Estimated by a model fitted to DFT

MoO2 (100) [P4_2/mnm] with a Co2Si (101) [Pnma] overlayer by ML-estimated r2SCAN+rVV10 → ideal work of separation (W_sep) 1.9 J m⁻²
I-4 Zr3Te(110) on P-4m2 InGaAs2(001) [zincblende (100)] by ML-estimated r2SCAN+rVV10 (remark: this method failed a lab check: work of separation) → ideal work of separation (W_sep) 3.3 J m⁻²
Na (100) [Im-3m] with an YB4 (110) [P4/mbm] overlayer by ML-estimated r2SCAN+rVV10 → ideal work of separation (W_sep) 1.7 J m⁻²
Mo(110) on Mo-ended MoB2(0001) (rhombohedral MoB2 structure) by ML-estimated r2SCAN+rVV10 (remark: this method has passed no lab check, and failed one on pairs that react) → separation work 5.3 J m⁻²
BaZrO3 (110) [Pm-3m] with a BaMg2Sb2 (0001) [P-3m1] overlayer by ML-estimated r2SCAN+rVV10 → ideal work of separation (W_sep) 1 J m⁻²
Li2CeP2 (0001) [P-3m1] with an Ag (110) [Fm-3m] overlayer by ML-estimated r2SCAN+rVV10 (remark: this method failed a lab check: work of separation) → ideal work of separation (W_sep) 1 J m⁻²
CuGaS2 (103) [I-42d] with a NdHg (111) [Pm-3m] overlayer by ML-estimated r2SCAN+rVV10 (remark: this method failed a lab check: work of separation) → ideal work of separation (W_sep) 2.3 J m⁻²
NdB3O6 (10-1) [C2/c] with a LiPb (10-11) [R-3m] overlayer by ML-estimated r2SCAN+rVV10 (remark: this method failed a lab check: work of separation) → ideal work of separation (W_sep) 0.9 J m⁻²
IrO2 (101) [P4_2/mnm] with a Zr3Si (100) [P4_2/n] overlayer by ML-estimated r2SCAN+rVV10 → ideal work of separation (W_sep) 5.6 J m⁻²
P42/mnm RuO2(101) on I4/mcm W2B(001) by ML-estimated r2SCAN+rVV10 → ideal work of separation (W_sep) 5 J m⁻²
Ca4Sb2O (001) [I4/mmm] with a Ti5Si4 (101) [P4_12_12] overlayer by ML-estimated r2SCAN+rVV10 (remark: this method failed a lab check: work of separation) → ideal work of separation (W_sep) 1.2 J m⁻²
Fe (110) in contact with V-ended SrVO3 (001) (cubic perovskite structure) by ML-estimated r2SCAN+rVV10 (remark: this method has passed no lab check, and failed one on pairs that react) → separation work 2.4 J m⁻²
ZnSnSb2 (110) [I-42d] with a ZrCl2 (0001) [R3m] overlayer by ML-estimated r2SCAN+rVV10 → ideal work of separation (W_sep) 0.2 J m⁻²
ZrO2 (100) [P4_2/nmc] with a HoS (100) [Fm-3m] overlayer by ML-estimated r2SCAN+rVV10 (remark: this method failed a lab check: work of separation) → ideal work of separation (W_sep) 1.3 J m⁻²
HoTl (100) [Pm-3m] with an YB2 (10-11) [P6/mmm] overlayer by ML-estimated r2SCAN+rVV10 → ideal work of separation (W_sep) 2.6 J m⁻²
Pm-3m TbZn(100) on P4/mbm Hf3Ge2(110) by ML-estimated r2SCAN+rVV10 → ideal work of separation (W_sep) 3.3 J m⁻²
BeTe (100) [F-43m] with a ZrTe3 (001) [P2_1/m] overlayer by ML-estimated r2SCAN+rVV10 (remark: this method failed a lab check: work of separation) → ideal work of separation (W_sep) 0.4 J m⁻²
CaAgP (10-10) [P-62m] with a Rb2O (111) [Fm-3m] overlayer by ML-estimated r2SCAN+rVV10 → ideal work of separation (W_sep) 1.1 J m⁻²
P63/mmc Ru(10-11) on Fm-3m Rh(100) by ML-estimated r2SCAN+rVV10 → ideal work of separation (W_sep) 5.4 J m⁻²
MgTa2O6 (100) [P4_2/mnm] with a CuBS2 (110) [I-42d] overlayer by ML-estimated r2SCAN+rVV10 → ideal work of separation (W_sep) 0.3 J m⁻²
BaGeF6 (01-12) [R-3m] with a NbB2 (10-11) [P6/mmm] overlayer by ML-estimated r2SCAN+rVV10 (remark: this method failed a lab check: work of separation) → ideal work of separation (W_sep) 0.7 J m⁻²
Cr3C (010) [Pnma] with a CoGa (110) [Pm-3m] overlayer by ML-estimated r2SCAN+rVV10 → ideal work of separation (W_sep) 4.7 J m⁻²
AgInSe2 (101) [I-42d] with a SrGa2Te4 (010) [Cccm] overlayer by ML-estimated r2SCAN+rVV10 → ideal work of separation (W_sep) 0.4 J m⁻²
Ba3SiO5 (110) [I4/mcm] with a FeP2 (010) [Pnnm] overlayer by ML-estimated r2SCAN+rVV10 → ideal work of separation (W_sep) 1.3 J m⁻²
TbZn (110) [Pm-3m] with a Ta2N (10-10) [P-31m] overlayer by ML-estimated r2SCAN+rVV10 → ideal work of separation (W_sep) 3.2 J m⁻²
BaTiO3 (11-20) [R3m] with a PrOI (001) [P4/nmm] overlayer by ML-estimated r2SCAN+rVV10 → ideal work of separation (W_sep) 0.3 J m⁻²
La2Zr2O7 (110) [Fd-3m] with a Rb2Se (110) [Fm-3m] overlayer by ML-estimated r2SCAN+rVV10 → ideal work of separation (W_sep) 0.6 J m⁻²
SrS (100) [Fm-3m] with a TiO (201) [C2/m] overlayer by ML-estimated r2SCAN+rVV10 (remark: this method failed a lab check: work of separation) → ideal work of separation (W_sep) 1.2 J m⁻²
Ba2ZnSb2 (010) [Ibam] with a W2C (111) [Pbcn] overlayer by ML-estimated r2SCAN+rVV10 (remark: this method failed a lab check: work of separation) → ideal work of separation (W_sep) 1.7 J m⁻²
Pt (100) [Fm-3m] with a Pt2Si (100) [I4/mmm] overlayer by ML-estimated r2SCAN+rVV10 → ideal work of separation (W_sep) 3.8 J m⁻²
K3P (0001) [P6_3/mmc] with a NbP (101) [I4_1md] overlayer by ML-estimated r2SCAN+rVV10 (remark: this method failed a lab check: work of separation) → ideal work of separation (W_sep) 0.9 J m⁻²
PaN (100) [Fm-3m] with a Ta2Ni (110) [I4/mcm] overlayer by ML-estimated r2SCAN+rVV10 → ideal work of separation (W_sep) 3.5 J m⁻²